# Predictions of a model fitted to DFT for known or invented materials

an ML model of a dielectric-dependent hybrid + SOC predicts that the junction between β-Ga2O3 and β-AlGaO3 grown on β-Al1.25Ga0.75O3(−201) (remark: this method failed a lab check) has a hole barrier from the first layer into the second of 0.22 eV.
an ML model of a dielectric-dependent hybrid + SOC predicts that LaAl0.75Sc0.25O3/PbTiO3 on SrTiO3(001) (remark: this method failed a lab check) has a hole barrier from the first layer into the second of -1.20 eV.
an ML model of a dielectric-dependent hybrid + SOC predicts that the junction between PbHfO3 and BaSnxGe1−xO3 (x = 0.5) grown on NdScO3(001) (remark: this method failed a lab check) has a hole barrier from the first layer into the second of 1.01 eV.
an ML model of a dielectric-dependent hybrid + SOC predicts that the junction between PbTixGe1−xO3 (x = 0.25) and CaHfO3 grown on SrTiO3(001) (remark: this method failed a lab check) has a hole barrier from the first layer into the second of 1.16 eV.